The ML-estimated average atomic volume of Ho3UB7 is 12.45 Å³/atom at ambient temperature.
The ML-estimated average atomic volume of cubic La0.59Th0.41BPd3 (space group #221) is 15.79 Å³/atom at ambient temperature.